Estimated by a model fitted to DFT

With ML-predicted HSE06 hybrid DFT, we obtain for the Ta(Al)-Zn(Al) complex in α-aluminium oxide (remark: shallow levels aren't counted) a transition level above valence band (-1/-2) of 7.69 eV.
With surrogate HSE06 hybrid DFT, we obtain for the K(Si)-S(C) complex in 4H-carborundum (P63mc, #186) (remark: shallow levels aren't counted) a transition level below conduction band (+2/+1) of 2.94 eV.
With surrogate HSE06 hybrid DFT, we obtain for the W(Hf)-Li(i) complex in baddeleyite-type hafnium dioxide (remark: shallow levels aren't counted) a transition level above valence band (-2/-3) of 5.55 eV.
Calculations on the In(Hf)-K(i) complex in ordered Hf0.5Zr0.5O2 (Pc, #7) (an ordered alloy) with ML-estimated HSE06 hybrid DFT yield a binding energy (positive if they attract) (Fermi level at mid-gap) of 0.42 eV.
Calculations on Ge migration by the interstitial mechanism in ZnS (F-43m) (zinc-blende, charge 0) with ML-predicted r2SCAN meta-GGA yield a migration barrier of 0.72 eV.
Calculations on the Zr(W)-Ni(i) complex in tungstenite (tungsten disulphide) (P63/mmc, #194) with surrogate HSE06 hybrid DFT (remark: shallow levels aren't counted) yield a transition level above valence band (0/-1) of 0.26 eV.
Calculations on the N(O)-N(O) complex in cubic yttrium(III) oxide with ML-estimated HSE06 hybrid DFT yield a binding energy (positive if they attract) (between neutral defects) of 0.96 eV.
With estimated HSE06 hybrid DFT, we obtain for the Re(C)-H(i) complex in carbon (Fd-3m, #227) (remark: shallow levels aren't counted) a transition level above valence band (+2/+1) of 2.32 eV.
With ML-estimated HSE06 hybrid DFT, we obtain for the Hf(Al)-Sn(Al) complex in rhombohedral lanthanum aluminum oxide a binding energy (positive if they attract) (Hf_Al(+1) + Sn_Al(0) + e⁻ → Hf_Al–Sn_Al(0)) of 0.2 eV.
Calculations on Sn on Ga's site next to interstitial Cu in β-Ga2O3 (C2/m) with ML-HSE06 hybrid DFT yield a binding energy (positive if they attract) (Sn_Ga(+1) + Cu_i(+1) → Sn_Ga–Cu_i(+2)) of -0.37 eV.
With estimated HSE06 hybrid DFT, we obtain for the Mg(Zn)-F(i) complex in wurtzite zinc(II) oxide (P63mc, #186) a binding energy (positive if they attract) (Mg_Zn(0) + F_i(-1) → Mg_Zn–F_i(-1)) of 0.3 eV.
With estimated HSE06 hybrid DFT, we obtain for the Cl(O)-Fe(i) complex in monoclinic zirconium oxide a binding energy (positive if they attract) (Fermi level at the conduction band's bottom) of 0.58 eV.
Calculations on Ca diffusing interstitially in zincblende boron monoarsenide (doubly positive) with ML-r2SCAN meta-GGA yield a migration barrier of 2.04 eV.
With ML-estimated HSE06 hybrid DFT, we obtain for the La(B)-H(i) complex in hexagonal boron nitride a binding energy (positive if they attract) (La_B(0) + H_i(+1) → La_B–H_i(+1)) of 2.18 eV.
With estimated HSE06 hybrid DFT, we obtain for the F(As)-F(i) complex in zincblende gallium(III) arsenide (remark: shallow levels aren't counted) a transition level above valence band (+1/-1) of 1.19 eV.
With ML-estimated HSE06 hybrid DFT, we obtain for the P(O)-Mn(i) complex in rutile (titania) (remark: shallow levels aren't counted) a transition level below conduction band (+7/+6) of 1.61 eV.
With estimated HSE06 hybrid DFT, we obtain for the F(O)-Se(O) complex in indium gallium zinc oxide (P2/m, #10) (an ordered alloy) (remark: shallow levels aren't counted) a transition level above valence band (+3/+2) of 0.54 eV.
With ML-HSE06 hybrid DFT, we obtain for the V(O)-Fe(i) complex in hexagonal lanthanum(III) oxide (P-3m1, #164) (remark: shallow levels aren't counted) a transition level below conduction band (+6/+5) of 4.79 eV.
Calculations on Ru diffusing interstitially in orthorhombic disilicon dinitride oxide (doubly positive) with surrogate r2SCAN meta-GGA yield a migration barrier of 0.82 eV.
Calculations on a substitutional Hf atom complexed with interstitial vanadium in diamond cubic elemental silicon with ML-HSE06 hybrid DFT yield a binding energy (positive if they attract) (Hf_Si(0) + vanadium_i(+1) → Hf_Si–vanadium_i(+1)) of 0.44 eV.
Calculations on Al replacing Si complexed with interstitial vanadium in alpha-quartz silicon dioxide (P3221, #154) with surrogate HSE06 hybrid DFT (remark: shallow levels aren't counted) yield a transition level below conduction band (0/-1) of 1.17 eV.
With ML-predicted r2SCAN meta-GGA, we obtain for Zn migration by the vacancy mechanism in ZrN (Fm-3m) (rock-salt, on Zr's site, paired with a vacancy of Zr) a migration barrier of 3.42 eV.
Calculations on the Be(Al)-La(Al) complex in wurtzite aluminium nitride (P63mc, #186) with estimated HSE06 hybrid DFT (remark: shallow levels aren't counted) yield a transition level above valence band (+2/+1) of 0.11 eV.
With estimated HSE06 hybrid DFT, we obtain for the Mo(Ga)-Na(Ga) complex in wurtzite gallium(III) nitride (P63mc, #186) (remark: shallow levels aren't counted) a transition level above valence band (0/-1) of 2.41 eV.